ML estimates for possibly hypothetical materials (not simulated directly):

With ML-r2SCAN and r2SCAN+rVV10, we obtain for Li2PbS3 (space group Cmc2_1, orthorhombic) a static εr of 10. With ML-r2SCAN with HSE06's shift, we obtain for amorphous Ge30Sb7Se63 (remark: a learned potential made the glass; this method failed a lab check) an estimated Tauc gap of 1.5 eV. With ML-r²SCAN, we obtain for amorphous Si56Hf34Al10 oxynitride with 69% N (remark: a learned potential made the glass) a low-frequency dielectric constant of 13. Calculations on Ca2DyIrO6 (space group P2_1/m, monoclinic) with ML-r2SCAN+rVV10, without spin-orbit coupling, averaged at 300 K, over all directions yield an average effective mass of holes of 4 mₑ. With ML-r²SCAN, we obtain for Y8MgSb7 (space group C2, monoclinic) a bulk modulus of 63 GPa. Calculations on the cubic ScPtSb(110)/orthorhombic ZnGeN2(100) heterojunction with ML-r2SCAN+rVV10 with HSE06 band edges yield a valence-band offset (ScPtSb minus ZnGeN2) of 2.1 eV. Calculations on Pr3Ga5O12 garnet with ML-r²SCAN yield a modulus of rigidity of 81 GPa. Calculations on the SiGe (Ge content 6.25%)–InGaP (In content 62.5%) heterointerface, (001) orientation, at the in-plane lattice constant of GaAs with ML-HSE06 + SOC (remark: this method failed a lab check) yield a conduction-band offset (In0.625Ga0.375P minus Si0.9375Ge0.0625) of 0.6 eV. Calculations on Li3FeV4O12 (space group P1, triclinic) with ML-HSE yield an estimated E_gap of 2.2 eV. Calculations on the CeO2(111)–Ag(111) interface with ML-r2SCAN+rVV10 with HSE06 band edges yield an n-type barrier height of 0.8 eV. With an ML model of a dielectric-dependent hybrid + SOC, we obtain for the β-Al0.75In0.25GaO3–β-Al1.5In0.25Ga0.25O3 heterointerface, (−201) orientation, at the in-plane lattice constant of β-Al1.5Ga0.5O3 (remark: this method failed a lab check) a conduction-band offset (β-Al1.5In0.25Ga0.25O3 minus β-Al0.75In0.25GaO3) of 0.5 eV. Calculations on COF2 (space group Cmcm) with ML-HSE yield an estimated E_gap of 8.8 eV.